Estimated by a model fitted to DFT

Crystal; Functional; Work of separation [J/m^2]
Fm-3m Mg2Sn(110) on F-43m SiGe(110); ML-estimated r2SCAN+rVV10; 1.42
In2Ge2O7(010) [C2/m] on top of AcOCl(001) [P4/nmm]; ML-estimated r2SCAN+rVV10; 0.95
NbGa3(001) [I4/mmm] on top of Fe(100) [Im-3m]; ML-estimated r2SCAN+rVV10; 3.92
CuI(10-10) [P63mc] on top of GeS(100) [Pnma]; ML-estimated r2SCAN+rVV10; 0.35